Estimates for ideal, clean interfaces

According to ML-predicted r²SCAN+rVV10, the Pm-3n Mo3Si (110)/Fd-3m Ge (110) interface (remark: this method failed a lab check: work of separation) has an ideal work of separation of 3.92 J/m2.
At the ML-predicted r²SCAN+rVV10 level, Pm-3m TiTc(110) on Pm-3m ScRh3(110) shows an ideal work of separation of 4.76 J/m2.
According to ML-predicted r²SCAN+rVV10, the I4/mcm Ta5Ge3 (101)/P-421c Pd4Se (100) interface has an ideal work of separation of 4.25 J/m2.
At the ML-predicted r²SCAN+rVV10 level, Pm-3m LaCd(111) on Fm-3m Rb2Se(111) (remark: this method failed a lab check: work of separation) shows an ideal work of separation of 0.86 J/m2.